Machine-learning estimates, not calculations

Ir (001) bonded to α-cristobalite-type SiO2 (001)
functional: ML-predicted r²SCAN+rVV10
remark: this method failed a lab check: a work of adhesion's change between two substrates
work of separation: 2.14 J/m²

tetragonal TiSb2 (101)/tetragonal AgGaSe2 (101)
functional: ML-predicted r²SCAN+rVV10
remark: this method failed a lab check: work of separation
work of separation: 0.97 J/m²

Os(0001) on SnO2(101) (rutile structure)
functional: ML-predicted r²SCAN+rVV10
remark: this method failed a lab check: a work of adhesion's change between two substrates
work of separation: 2.5 J/m²

β-Ta2N (10-10)/cubic CoSi2 (110)
functional: ML-predicted r²SCAN+rVV10
work of separation: 3.58 J/m²

cubic HoTl (100)/orthorhombic La3TaO7 (100)
functional: ML-predicted r²SCAN+rVV10
remark: this method failed a lab check: work of separation
work of separation: 1.95 J/m²

rutile-type IrO2 (110)/tetragonal Sn (110)
functional: ML-predicted r²SCAN+rVV10
work of separation: 2.16 J/m²

P-42m AgIn5Se8(001) on Cmc21 BaZnF4(110)
functional: ML-predicted r²SCAN+rVV10
work of separation: 0.31 J/m²

I4/m Zr5Te4(110) on R-3c InF3(10-14)
functional: ML-predicted r²SCAN+rVV10
remark: this method failed a lab check: work of separation
work of separation: 1.35 J/m²